Approximate values from a learned model for known or invented materials (not simulated directly).

Sc4GaSbTe2 in P2/m
functional: ML-DFT (r2SCAN)
fraction of incident sunlight absorbed by an opaque specimen: 56.3 %

Sc4PdSiO in Cmcm
functional: ML-DFT (r2SCAN)
fraction of incident sunlight absorbed by an opaque specimen: 49.8 %

TiWGe in Imma
functional: ML-DFT (r2SCAN)
fraction of incident sunlight absorbed by an opaque specimen: 42.8 %

Ni₃PtAl₄ in P4/mmm
functional: ML-DFT (r2SCAN)
fraction of incident sunlight absorbed by an opaque specimen: 36.9 %

YPd₃Ni₇ in R-3c
functional: ML-DFT (r2SCAN)
fraction of incident sunlight absorbed by an opaque specimen: 34.4 %

CaAu2Al in R-3m
functional: ML-DFT (r2SCAN)
fraction of incident sunlight absorbed by an opaque specimen: 27.6 %

CaRhAl in Pnma
functional: ML-DFT (r2SCAN)
fraction of incident sunlight absorbed by an opaque specimen: 36.4 %

Hf6Mg3Ti2C4N7 in Pmmm
functional: ML-DFT (r2SCAN)
fraction of incident sunlight absorbed by an opaque specimen: 64.1 %

TcRhSi2 in Fm-3m
functional: ML-DFT (r2SCAN)
fraction of incident sunlight absorbed by an opaque specimen: 49.2 %

Mn2Si6Ni3Pd4 in P3m1
functional: ML-DFT (r2SCAN)
fraction of incident sunlight absorbed by an opaque specimen: 45.5 %

Ag2GeSbTe4 in P2/m
functional: ML-r2SCAN+rVV10
fraction of incident sunlight absorbed by an opaque specimen: 37.4 %

Ta₈RhIr₂ in Pca2₁
functional: ML-DFT (r2SCAN)
fraction of incident sunlight absorbed by an opaque specimen: 37.3 %

Ti₃NbGa₂C₂ in P3m1
functional: ML-DFT (r2SCAN)
fraction of incident sunlight absorbed by an opaque specimen: 47.6 %

Zr₂TiN₂ in Pnma
functional: ML-DFT (r2SCAN)
fraction of incident sunlight absorbed by an opaque specimen: 45.2 %

Zr₅NiAl₄ in P4/mmm
functional: ML-DFT (r2SCAN)
fraction of incident sunlight absorbed by an opaque specimen: 41.7 %

La3Zr3Ga14Pd2Pt2 in R-3m
functional: ML-DFT (r2SCAN)
fraction of incident sunlight absorbed by an opaque specimen: 42.9 %

Pd₄CuGe in Cmmm
functional: ML-DFT (r2SCAN)
fraction of incident sunlight absorbed by an opaque specimen: 34.4 %

Ta₄FeCo in I422
functional: ML-DFT (r2SCAN)
fraction of incident sunlight absorbed by an opaque specimen: 37.6 %

BaMg2Al2 in P21/m
functional: ML-DFT (r2SCAN)
fraction of incident sunlight absorbed by an opaque specimen: 41.1 %

Ca3Ti3Al3Ga6Cu4Sn2 in Pmmm
functional: ML-DFT (r2SCAN)
fraction of incident sunlight absorbed by an opaque specimen: 44.3 %

SrNi₃Co₉ in C2/m
functional: ML-DFT (r2SCAN)
fraction of incident sunlight absorbed by an opaque specimen: 33.3 %

DyPdGe in I4/mmm
functional: ML-DFT (r2SCAN)
fraction of incident sunlight absorbed by an opaque specimen: 48.8 %

CuAu₂MgBi₄ in I-42m
functional: ML-r2SCAN+rVV10
fraction of incident sunlight absorbed by an opaque specimen: 36.3 %

Ca2Zr8Fe4Mo in Pmmm
functional: ML-DFT (r2SCAN)
fraction of incident sunlight absorbed by an opaque specimen: 41.8 %

CaLa₃Pt₈ in R3m
functional: ML-DFT (r2SCAN)
fraction of incident sunlight absorbed by an opaque specimen: 40.8 %

La₆Y₃InP₄Rh₃ in P-4m2
functional: ML-DFT (r2SCAN)
fraction of incident sunlight absorbed by an opaque specimen: 53.0 %

NiRuSb in Imm2
functional: ML-DFT (r2SCAN)
fraction of incident sunlight absorbed by an opaque specimen: 43.9 %

Mg₂InZn₉ in R-3
functional: ML-DFT (r2SCAN)
fraction of incident sunlight absorbed by an opaque specimen: 16.8 %

YPdMg in P-62m
functional: ML-DFT (r2SCAN)
fraction of incident sunlight absorbed by an opaque specimen: 35.4 %

Ti3Cr3Mo3Pt7Rh3 in P4/mmm
functional: ML-DFT (r2SCAN)
fraction of incident sunlight absorbed by an opaque specimen: 35.7 %

Ni₃Zn₂Sb in Cmcm
functional: ML-DFT (r2SCAN)
fraction of incident sunlight absorbed by an opaque specimen: 39.6 %

Ca2RhLiSb2 in Pmmm
functional: ML-DFT (r2SCAN)
fraction of incident sunlight absorbed by an opaque specimen: 57.7 %